Estimates, from a fitted model

Columns: ML-estimated linear thermal expansivity [ppm/K]; ML-estimated Young's modulus [GPa]; ML-estimated thermal conductivity k [W/(cm K)]; ML-estimated Debye temperature [K]; ML-estimated formation enthalpy [eV atom⁻¹]
Cd₀.₇Mg₀.₃, 26.7 56 0.63 217 -0.07
Fe₂.₀₁SiO₄.₄₃F₁.₄₉H₀.₅₁, 7.8 150 0.0444 540 -2.29
Rb3AsO4, 27.7 33 0.0126 229 -1.96
ScCN₂, 8.1 110 0.106 503 -1.03
GaLa₃O₆ (Cmc2₁), 10.5 130 0.0270 382 -3.43
Tm₃.₂₅Ca₁.₇₅Ge₄, 13.5 110 0.115 291 -0.87
La9Mn2Si8Ru18, 9.1 140 0.0397 274 -0.57
Rh₂HoCS₂, 9.1 140 0.062 302 -0.90
IrGaMgO₄, 6.1 180 0.082 455 -1.98
NdSeF, 12.8 120 0.0282 314 -3.16
Mg₃PN, 11.5 180 0.067 652 -0.90
Cd₆Ti₃Cs₂O₁₃, 11.0 90 0.0160 303 -2.15
Ti₄Gd₂CaO₁₂, 9.5 240 0.0162 559 -3.52
DyBa₂AsO₆ (Fm3̄m), 8.7 210 0.0349 465 -3.00
Al₁.₀₄₄Ni₀.₈₁₃₆Co₀.₀₉₀₄Pt₀.₀₄₈, 12.6 210 0.339 496 -0.63
Ti₃GeSi₂, 10.1 240 0.109 589 -0.75
Al1.044Ni0.904Pt0.047Rh0.001, 13.4 190 0.55 474 -0.66
La₀.₈Sr₁.₂MnO₄, 11.6 170 0.057 433 -2.99
YGa₁.₆Al₀.₄, 13.6 140 0.188 347 -0.70
Ru0.75Fe0.25, 8.6 400 0.476 494 0.04
Zn₀.₃₆Co₀.₆₄Cr₂O₄, 7.0 210 0.072 586 -2.18
Sc₂Ge₂O₇, 3.9 190 0.072 564 -2.87
Ge₆P₈N₁₈O₅, 3.3 200 0.157 642 -0.78
Ru₃Cr₄Er₂O₁₈, 7.0 180 0.0415 471 -2.10